Machine-learning estimates, not calculations

{"compound": "V(110) on ZrN(001)", "method": "surrogate r2SCAN+rVV10", "remark": "this method has passed no lab check, and failed one on pairs that react", "work of separation [J/m²]": 3.3}
{"compound": "Fm-3m TaC(100) covered by Pbam Ti9Se2(100)", "method": "surrogate r2SCAN+rVV10", "work of separation [J/m²]": 3.68}
{"compound": "Im-3m V(100) covered by Pm-3m YB6(111)", "method": "surrogate r2SCAN+rVV10", "work of separation [J/m²]": 3.5}
{"compound": "P-421m BaS3(101) on P63/mmc InSe(0001)", "method": "surrogate r2SCAN+rVV10", "work of separation [J/m²]": 0.28}
{"compound": "AgMg(110) on WO2(111)", "method": "surrogate r2SCAN+rVV10", "remark": "this method has passed no lab check, and failed one on pairs that react", "work of separation [J/m²]": 1.49}
{"compound": "P-421m BaSe3(101) on Fm-3m Na2Se(111)", "method": "surrogate r2SCAN+rVV10", "work of separation [J/m²]": 0.36}
{"compound": "R-3m NaHoS2(10-14) covered by Pm-3m PaIr3(100)", "method": "surrogate r2SCAN+rVV10", "remark": "this method failed a lab check: work of separation", "work of separation [J/m²]": 1.84}
{"compound": "Fm-3m MgO(100) covered by P63/mmc Na3P(0001)", "method": "surrogate r2SCAN+rVV10", "work of separation [J/m²]": 0.39}